Machine-learning estimates, not calculations

We ran surrogate HSE06 on the nearest-neighbour configuration of P occupying one Hf site and P occupying one Hf site in monoclinic HfO2 (space group P21/c) (remark: shallow levels aren't counted) and found that its +2/0 transition level relative to the CBM (downward) is 1.94 eV.

When the Hf monovacancy with the Fe-on-Zr substitution as its nearest neighbour in HfZrO4 (space group Pc) (an ordered alloy) is calculated with ML-HSE06 (remark: shallow levels aren't counted), the CBM-referenced depth of ε(-2/-3) is 3.49 eV.

We ran ML-estimated HSE06 on the As-on-Si substitution in the first coordination shell of an extra Co atom between lattice sites in silicon (remark: shallow levels aren't counted) and found that its +1/0 thermodynamic level below the CBM is 0.29 eV.